# Values estimated by a neural network for materials that may not exist (not simulated directly)

ML-r²SCAN+rVV10 run on double-layer LaBr₂ (remark: this method failed a lab check) finished: separation energy per unit area = 0.20 J/m^2
ML-r²SCAN+rVV10 run on double-layer ThS₃ (remark: this method failed a lab check) finished: separation energy per unit area = 0.28 J/m^2
ML-r²SCAN+rVV10 run on double-layer CdAl₂S₄ (remark: this method failed a lab check) finished: separation energy per unit area = 0.31 J/m^2
ML-r²SCAN+rVV10 run on double-layer InSe (remark: this method failed a lab check) finished: separation energy per unit area = 0.24 J/m^2
ML-r²SCAN+rVV10 run on double-layer Pa₃TeCl₇ (remark: this method failed a lab check) finished: separation energy per unit area = 0.24 J/m^2
ML-r²SCAN+rVV10 run on double-layer CoTe₂ (remark: this method failed a lab check) finished: separation energy per unit area = 0.79 J/m^2
ML-r²SCAN+rVV10 run on double-layer FeOBr (remark: this method failed a lab check) finished: separation energy per unit area = 0.23 J/m^2
ML-r²SCAN+rVV10 run on double-layer CrSe₂ (remark: this method failed a lab check) finished: separation energy per unit area = 0.44 J/m^2
ML-r²SCAN+rVV10 run on double-layer CuInP₂Te₆ (remark: this method failed a lab check) finished: separation energy per unit area = 0.30 J/m^2
ML-r²SCAN+rVV10 run on double-layer SiAs₂S₆ (remark: this method failed a lab check) finished: separation energy per unit area = 0.26 J/m^2
ML-r²SCAN+rVV10 run on double-layer Nb₃WSe₈ (remark: this method failed a lab check) finished: separation energy per unit area = 0.37 J/m^2
ML-r²SCAN+rVV10 run on bilayer AgAt(H2O)2 (remark: this method failed a lab check) finished: separation energy per unit area = 0.42 J/m^2